Surrogate-model predictions for real and hypothetical materials:

ML-r²SCAN run on Sn16IrPd3 (P3m1, No. 156) finished: C12 = 53 GPa
ML-r²SCAN+rVV10 run on RaPd2S4 (P21/m) finished: electron density-of-states effective mass = 1.20 m0
ML-r²SCAN+rVV10 run on AuGaGeS4 (I-4, No. 82) finished: predicted aV (lowest direct gap) = -3.14 eV
ML-r²SCAN+rVV10 run on Nb3SeICl6 (P3m1, No. 156) finished: ΔE(VB1–VB2) = 0.002 eV
ML-r²SCAN+rVV10 run on AuSnBa (Pmn21) finished: ρλ product along the best axis = 25.9 ×10⁻¹⁶ Ω m²
ML-r²SCAN run on BaSc5Co6Ge2B12 (I-4m2, No. 119) finished: average phonon frequency = 382 1/cm
ML-r²SCAN run on Zr5TiIr6 (P4/mbm, No. 127) finished: Young's modulus of elasticity = 174 GPa
ML-r²SCAN run on CaHfNb2O8 (I-4m2, No. 119) finished: maximum effective transverse piezoelectric coefficient e31,f = 0.178 C m⁻²